CdS0.375Se0.5625Te0.0625/In0.125Al0.875As0.125P0.0625Sb0.8125 on ZnTe(001) by ML-HSE06 with spin–orbit coupling (remark: this method failed a lab check) => barrier height for electrons going from CdS$_{0.375}$Se$_{0.5625}$Te$_{0.0625}$ to In$_{0.125}$Al$_{0.875}$As$_{0.125}$P$_{0.0625}$Sb$_{0.8125}$ 1.18 eV
Hg0.375Mg0.625S0.8125Te0.1875/InAs on InP(001) by ML-HSE06 with spin–orbit coupling (remark: this method failed a lab check) => barrier height for electrons going from Hg$_{0.375}$Mg$_{0.625}$S$_{0.8125}$Te$_{0.1875}$ to InAs -0.41 eV
Ga$_{0.25}$In$_{0.75}$As/AlSb$_{0.5625}$As$_{0.4375}$ heterostructure grown on In$_{0.5}$Al$_{0.5}$As(110) by ML-HSE06 with spin–orbit coupling (remark: this method failed a lab check) => barrier height for electrons going from In$_{0.75}$Ga$_{0.25}$As to AlAs$_{0.4375}$Sb$_{0.5625}$ 0.86 eV
AlSb$_{0.875}$As$_{0.125}$/In$_{0.1875}$Al$_{0.8125}$As$_{0.875}$Sb$_{0.125}$ heterostructure grown on In$_{0.375}$Ga$_{0.625}$As(001) by ML-HSE06 with spin–orbit coupling (remark: this method failed a lab check) => barrier height for electrons going from AlAs$_{0.125}$Sb$_{0.875}$ to In$_{0.1875}$Al$_{0.8125}$As$_{0.875}$Sb$_{0.125}$ 0.03 eV
Cd$_{0.9375}$Zn$_{0.0625}$Te/CdTe$_{0.5}$Se$_{0.5}$ heterostructure grown on CdTe(110) by ML-HSE06 with spin–orbit coupling (remark: this method failed a lab check) => barrier height for electrons going from Zn$_{0.0625}$Cd$_{0.9375}$Te to CdSe$_{0.5}$Te$_{0.5}$ -0.51 eV
In0.375Ga0.625As0.875Sb0.125/Al0.8125Ga0.1875As0.375Sb0.625 on InP(110) by ML-HSE06 with spin–orbit coupling (remark: this method failed a lab check) => barrier height for electrons going from In$_{0.375}$Ga$_{0.625}$As$_{0.875}$Sb$_{0.125}$ to Al$_{0.8125}$Ga$_{0.1875}$As$_{0.375}$Sb$_{0.625}$ 0.82 eV
Al$_{0.375}$In$_{0.625}$P/Ga$_{0.9375}$In$_{0.0625}$As heterostructure grown on GaAs(001) by ML-HSE06 with spin–orbit coupling (remark: this method failed a lab check) => barrier height for electrons going from In$_{0.625}$Al$_{0.375}$P to In$_{0.0625}$Ga$_{0.9375}$As -0.38 eV
In0.375Ga0.625As0.8125Sb0.1875/In0.1875Al0.8125As0.875P0.125 on GaAs(001) by ML-HSE06 with spin–orbit coupling (remark: this method failed a lab check) => barrier height for electrons going from In$_{0.375}$Ga$_{0.625}$As$_{0.8125}$Sb$_{0.1875}$ to In$_{0.1875}$Al$_{0.8125}$As$_{0.875}$P$_{0.125}$ 0.43 eV